Estimates, from a fitted model

Columns: ML-estimated bandgap [eV]; ML-estimated incompressibility [GPa]; ML-estimated atomic volume [Å³]
Rb2Nb2Sb1.6P0.4S11, 1.93 20.2 26
Cs2TeS3, 2.40 13.1 36
Li9O0.5S2.5N, 3.35 49.5 12.1
Nb2S5, 0.94 46.4 20
AlSnS, 1.17 36.8 24
CCl5La3, 1.50 47.6 26
Al0.1Fe1.7Mg0.4Bi0.8O4, 2.06 117 12.4
AlSb0.9P0.1, 1.61 60 28
Yb4Hf(SeO)4, 1.38 96 18.1
NaTbO2, 5.56 95 14.0
Mn0.95Ca0.05Cl2, 5.24 25.7 24
LiYb0.02Er0.98S2O8, 7.70 67 12.2
ZnSc2S2.7Se1.3 [Fd-3m], 1.81 79 21
TlSnInS4, 2.00 24.8 26
SrCrCuS3, 1.25 65 19.0
SrLaMgTaSe6 [Pc], 1.21 53 25
Ag0.8Li0.2BiSeO, 1.03 61 19.2
chalcopyrite MgSnP2, 1.93 63 25
HoN0.98Ge0.02, 1.80 184 14.4
Sr2S(SeS4), 2.26 40.7 23
Ba6Re2ON6, 0.99 58 22
Dy0.7Ho0.3In3S6, 1.40 74 22
LiMgSbTe3, 0.75 29.5 28
Cd2PI, 2.08 37.4 30